| Formula | Symmetry | Functional | Electron effective mass [electron masses] |
|---|---|---|---|
| C₁₃H₁₁SO₅ | P1̄ | ML-r²SCAN+rVV10 | 6.3 |